Estimated by a model fitted to DFT

Task: estimate the ML-estimated HSE06 result for a vacancy left by a missing P atom and Hf substituting for In on neighbouring sites in zinc-blende InP.
Answer: binding energy (positive if they attract) (between neutral defects) 0.84 eV

Task: estimate the ML-estimated HSE06 result for the 1NN complex of Ga occupying one O site with substitutional Ti on the Al site in alpha-Al2O3 (R-3c) (remark: shallow levels aren't counted).
Answer: transition level above valence band (+2/+1) 3.01 eV

Task: estimate the ML-HSE06 result for the P_C-Sn_C pair in 4H-SiC (P63mc).
Answer: neutral binding energy -0.23 eV

Task: estimate the ML-predicted HSE06 result for Ga on Mo's site next to Lu on Mo's site in 2H-MoS2 (P63/mmc).
Answer: defect-pair binding energy for Ga_Mo(-2) + Lu_Mo(-1) → Ga_Mo–Lu_Mo(-3) -0.56 eV

Q: What does ML-estimated HSE06 give for N on O's site next to interstitial Co in bixbyite Sc2O3?
A: The binding energy of the complex formed via N_O(-1) + Co_i(-1) → N_O–Co_i(-2) is 0.17 eV.

Q: What does ML-estimated HSE06 give for a single Mn interstitial immediately neighbouring an empty Sn lattice site in rutile SnO2 (remark: shallow levels aren't counted)?
A: The +1/-1 level relative to the VBM is 1.92 eV.

Task: estimate the ML-estimated HSE06 result for Sn occupying one In site paired with the Li-on-In substitution at nearest-neighbour distance in bixbyite In2O3 (Ia-3).
Answer: binding energy associated with Li_In(0) + Sn_In(+1) → Li_In–Sn_In(+1) 0.28 eV

Q: What does surrogate HSE06 give for Se substituting for O next to Sn on the In site in crystalline InGaZnO4, with Ga and Zn ordered in rows?
A: The reaction energy gain for Se_O(0) + Sn_In(+1) → Se_O–Sn_In(+1) is -0.1 eV.

Q: What does ML-estimated HSE06 give for a single Na interstitial immediately neighbouring one P atom in place of a host O atom in monoclinic HfO2 (P21/c)?
A: The binding energy of the complex formed via P_O(+7) + Na_i(+1) → P_O–Na_i(+8) is -1.07 eV.

Task: estimate the ML-predicted HSE06 result for Br on As's site next to interstitial Mn in zinc-blende AlAs (F-43m).
Answer: energy lowering upon pairing, Br_As(+2) + Mn_i(+1) → Br_As–Mn_i(+3) -0.59 eV

Q: What does surrogate HSE06 give for the nearest-neighbour pair of Ge at a site normally held by Si and Ta substituting for Zr in zircon, ZrSiO4 (remark: shallow levels aren't counted)?
A: The transition level above valence band (+1/0) is 5.09 eV.

Q: What does surrogate HSE06 give for the first-neighbour pair formed by As at a site normally held by N and Ti substituting for Ga in wurtzite GaN (P63mc)?
A: The binding energy (positive if they attract) (Fermi level at the valence band's top) is -0.23 eV.